# Machine-learning estimates for real and hypothetical materials (not first-principles results)

CuGe₆₄ in R3̄m, rhombohedral, Cu–Ge exchange defect, charge: 0 by ML-DFT (r2SCAN) → energy to exchange two nearby atoms 0.92 eV
MgTa2Ru3 in P4/mmm by ML-DFT (r2SCAN) → bulk modulus 203 GPa
(101̄2) Sc₂Fe₃Si surface in P6₃/mmc, hexagonal by ML-DFT (r2SCAN) → surface energy 2.09 J/m²
a-SiO₂/a-HfO₂ (oxide layer: 75% Nd + 25% Ce) by ML-DFT (r2SCAN) (remark: a learned potential made the glass; this method failed a lab check; the HfO2 is largely crystalline) → threshold shift -0.537 V